# Output of a DFT surrogate (not simulated directly)

* Ba₄Sr₁₂GaGe₃ (space group P-62c): ML-r²SCAN predicted bandgap energy 0.0 eV
* interface between Sb₃Sc and a-HfO₂, with 7 interfacial O atoms per nm²: ML-r²SCAN (remark: a learned potential made the glass; this method failed a lab check) EWF 4.4 eV
* SrMg2Zn3Ni3F18 (space group P-3m1): ML-r²SCAN+U bulk modulus B 97 GPa
* AlF₃ (aluminum fluoride) (space group R-3c): ML-r²SCAN formation energy -3.8 eV atom⁻¹
* LaScIrO6 (space group P-31c): ML-r²SCAN static relative permittivity 26
* Fm-3m CsF(100) on I4/mmm Ba4As2O(001): ML-r²SCAN+rVV10 (remark: this method failed a lab check) ideal work of separation 0.5 J m⁻²
* La₃Ir₂Ga₄ (space group C2/m): ML-r²SCAN bare plasma frequency ω_pl 2.9 eV
* amorphous silicon-selenium-sulfur (5 at.% Si, 84 at.% Se and 11 at.% S): ML-r²SCAN+rVV10 (remark: a learned potential made the glass) tensile modulus 11 GPa
* CoB (001) on a CsCuO (110) substrate: ML-r²SCAN+rVV10 with HSE06 band edges (remark: this method failed a lab check) φ_Bn 1.6 eV
* Si₁₋ₓGeₓ (x = 0.65625)/Si₁₋ₓGeₓ (x = 0.96875) interface (substrate: AlAs(001)): ML-HSE06 with spin–orbit coupling (remark: this method failed a lab check) CBO (Si₀.₀₃₁₂₅Ge₀.₉₆₈₇₅ relative to Si₀.₃₄₃₇₅Ge₀.₆₅₆₂₅) 0.1 eV
* ordered Rb₀.₅Li₀.₅O (space group Pnma), (102) surface: ML-r²SCAN surface energy σ 0.4 J m⁻²
* MnBr2·4H2O (space group P21/c): ML-r²SCAN+U and HSE06 electronic part of the relative permittivity (ε_el) 2.6
* LaAlSi₃Ru (space group P-4m2): ML-r²SCAN bare plasma frequency ω_pl 3.3 eV
* Si0.09375Ge0.90625/Cd0.1875Mg0.8125S on GaP(001): ML-HSE06 with spin–orbit coupling (remark: this method failed a lab check) VBO (Si₀.₀₉₃₇₅Ge₀.₉₀₆₂₅ relative to Cd₀.₁₈₇₅Mg₀.₈₁₂₅S) 2.5 eV
* NiSi (001) on a CaMg₂Bi₂ (10-11) substrate: ML-r²SCAN+rVV10 (remark: this method failed a lab check) ideal work of separation 1.2 J m⁻²
* Hg (10-11) [P6₃/mmc] on a Fe₃Al₂Si₃ (001) substrate: ML-r²SCAN+rVV10 with HSE06 band edges (remark: this method failed a lab check) φ_Bn 0.8 eV